formula & method & remark & electron barrier [eV] \\
\hline
O-terminated diamond(111) contacted by ErS & ML-r2SCAN with HSE06 band edges & this method failed a lab check; 4f levels left out & 4.13 \\
AlN(0001) contacted by GdB6 & ML-r2SCAN with HSE06 band edges & this method failed a lab check; 4f levels left out & 1.78 \\
GaN(0001) contacted by PtSb & ML-r2SCAN with HSE06 band edges & this method failed a lab check & 0.94 \\
6H-SiC(000-1) contacted by Fe & ML-r2SCAN with HSE06 band edges & this method failed a lab check & 1.03 \\
AlGaN2(000-1) contacted by Re & ML-r2SCAN with HSE06 band edges & this method failed a lab check & 1.66 \\
AlN(0001) contacted by NbB & ML-r2SCAN with HSE06 band edges & this method failed a lab check & 2.79 \\
AlSb(001) contacted by Pd2Ge & ML-r2SCAN with HSE06 band edges & this method failed a lab check & 0.96 \\
Ga2AsSb(001) contacted by Er5Ga3 & ML-r2SCAN with HSE06 band edges & this method failed a lab check; 4f levels left out & -0.14 \\
4H-SiC(0001) contacted by ZrGe & ML-r2SCAN with HSE06 band edges & this method failed a lab check & 1.20 \\
Si(110) contacted by Sc5Si3, with segregated In & ML-r2SCAN with HSE06 band edges & this method failed a lab check & 0.28 \\
SiGe(100) contacted by NiSi & ML-r2SCAN with HSE06 band edges & this method failed a lab check & 0.73 \\
BeTe(001) contacted by TiTe & ML-r2SCAN with HSE06 band edges & this method failed a lab check & 1.82 \\
Si(100) contacted by Ti3AlC2, with segregated Mo & ML-r2SCAN with HSE06 band edges & this method failed a lab check & 0.35 \\
O-terminated diamond(100) contacted by ZrFe2 & ML-r2SCAN with HSE06 band edges & this method failed a lab check & 3.37 \\
InGaP2(110) contacted by Sc3In & ML-r2SCAN with HSE06 band edges & this method failed a lab check & 0.69 \\
AlAs(001) contacted by Pd2Ga & ML-r2SCAN with HSE06 band edges & this method failed a lab check & 0.98 \\
diamond(110) contacted by MoB & ML-r2SCAN with HSE06 band edges & this method failed a lab check & 4.41 \\
Ta5Si3 on GaN(10-10) & ML-r2SCAN with HSE06 band edges & this method failed a lab check & 0.84 \\
CdZnTe2(110) contacted by V3Si & ML-r2SCAN with HSE06 band edges & this method failed a lab check & 0.44 \\
InP(100) contacted by ScSe & ML-r2SCAN with HSE06 band edges & this method failed a lab check & 0.31 \\
CaAl2 on β-Ga2O3(001) & ML-r2SCAN with HSE06 band edges & this method failed a lab check & -0.10 \\
Hf2Ga on InAlP2(001) & ML-r2SCAN with HSE06 band edges & this method failed a lab check & 0.99 \\
O-terminated diamond(100) contacted by ScAg & ML-r2SCAN with HSE06 band edges & this method failed a lab check & 3.52 \\
ZrC on ZnO(0001) & ML-r2SCAN with HSE06 band edges & this method failed a lab check & -0.31 \\
GaAs(100) contacted by CoSb & ML-r2SCAN with HSE06 band edges & this method failed a lab check & 0.74 \\
Si(111) contacted by W2B, with segregated Be & ML-r2SCAN with HSE06 band edges & this method failed a lab check & 0.56 \\
GaN(000-1) contacted by Ti2Cu3 & ML-r2SCAN with HSE06 band edges & this method failed a lab check & 0.63 \\
CdTe(001) contacted by YNi3 & ML-r2SCAN with HSE06 band edges & this method failed a lab check & 0.04 \\
GaN(10-10) contacted by CaAg & ML-r2SCAN with HSE06 band edges & this method failed a lab check & 1.09 \\
InAlAs2(001) contacted by HfOs & ML-r2SCAN with HSE06 band edges & this method failed a lab check & 0.54 \\
ZnO(000-1) contacted by ZrIr3 & ML-r2SCAN with HSE06 band edges & this method failed a lab check & 0.19 \\
Au3In on Ge(001) & ML-r2SCAN with HSE06 band edges & this method failed a lab check & 0.68 \\